Properties predicted by machine learning (not calculations):

Calculations on Hf₃O₂₄P₆Sb₂Ti (space group P1) with ML-r2SCAN+U shifted to the HSE06 gap yield a n(0) of 1.7.
With ML-r2SCAN+U, we obtain for barium manganese tin oxide (Ba₃MnSn₂O₉) (space group P-3m1) a hole effective mass in the ab plane of 2.5 m_0.
With ML-r²SCAN, we obtain for Nb4InSnC2 (space group P-6m2) an elastic constant C12 of 99 GPa.
Calculations on Au₂TiPd₃ intermetallic (space group P4/mmm) with ML-r²SCAN yield an E-modulus of 125 GPa.
Calculations on GaCo₃ intermetallic (space group P6₃/mmc) with ML-r²SCAN yield a spin polarization at EF of -66 %.
Calculations on ZrZn5Al4 (space group P-1) with ML-r²SCAN yield a cell volume per atom of 16 A^3/atom.
With ML-r²SCAN, we obtain for La₅Co₂In intermetallic (space group Immm) a largest principal plasma frequency of 2.7 eV.
Calculations on C₄KLi₁₂Na₃O₁₆ (space group I4/m) with ML-r²SCAN yield an ε_ion of 6.
With ML-r2SCAN+U, we obtain for indium iron platinum oxide (In₂Fe₃PtO₁₀) (space group P4/mbm) an amorphous limit of the lattice thermal conductivity of 1.4 W m⁻¹ K⁻¹.
Calculations on Sr2InGa3Si4 (space group P-4m2) with ML-r²SCAN yield a mean imaginary part of the interband dielectric function from 800 to 2500 nm of 18.
With ML-r²SCAN, we obtain for lithium scandium palladium sulfide (Li₂Sc₂PdS₆) (space group P-31m) a predicted dE_g^dir/d ln V of 1.4 eV.
Calculations on plutonium copper oxide (Pu₆Cu₆O₁₇) (space group P312) with ML-r²SCAN yield an E-modulus of 114 GPa.
With ML-r2SCAN+rVV10 with HSE06 band edges, we obtain for the matlockite-type BaHBr(001)/cubic BaSnO₃(100) interface, fit 4 a conduction band discontinuity ΔEc (positive if higher in BaHBr) of 2.1 eV.
Calculations on Ba3Ra3Ca2Cu4O12 (space group C2) with ML-r2SCAN and HSE06 yield a highest figure of merit for piezoelectric energy harvesting of 0.5 GPa.
Calculations on Ca₁₀Co₆Ir₅Rh₉Si₂₀ (space group I-4m2) with ML-r²SCAN yield a minimum plasma frequency of 1.9 eV.
With ML-r2SCAN+rVV10, we obtain for cubic KCl(110) deposited on cubic InAs(110) an interfacial dipole of -1.6 eV.